Estimated by a model fitted to DFT

Calculations on Ca on Zr's site next to Fe on Zr's site in monoclinic ZrO2 in P21/c with surrogate DFT-HSE06 yield a binding energy (positive if they attract) (Ca_Zr(0) + Fe_Zr(+1) → Ca_Zr–Fe_Zr(+1)) of 0.53 eV.

With ML-predicted DFT-HSE06, we obtain for a missing O atom paired with a Cl-on-O substitution in bixbyite In2O3 (remark: shallow levels aren't counted) a transition level above valence band (+3/+2) of 2.27 eV.